Estimates for ideal, clean interfaces

ML-predicted r2SCAN+rVV10 predicts that a ScVO4(101)/tetragonal BaTiO3(110) stack has a separation work of 1.4 J m⁻². ML-predicted r2SCAN+rVV10 predicts that a CoGe2(111)/trigonal La2O3(0001) stack (remark: this method failed a lab check: work of separation) has a separation work of 0.8 J m⁻². ML-predicted r2SCAN+rVV10 gives Pmmn RuB2(100) on P6/mmm LaGa2(10-11) a separation work of 2.5 J m⁻². ML-predicted r2SCAN+rVV10 predicts that a NiSb2(010)/TbTe(100) stack has a separation work of 1.1 J m⁻². ML-predicted r2SCAN+rVV10 gives a LiTl(110)/ZrAl3(001) stack a separation work of 1.5 J m⁻². ML-predicted r2SCAN+rVV10 predicts that Pm-3m LuMg(110) on P63/mmc Tm(0001) has a separation work of 2.3 J m⁻². ML-predicted r2SCAN+rVV10 predicts that a PdCu3(111)/PbTe(111) stack (remark: this method failed a lab check: work of separation) has a separation work of 1.3 J m⁻². ML-predicted r2SCAN+rVV10 predicts that a Mo2B(001)/Ga(001) stack has a separation work of 3.4 J m⁻².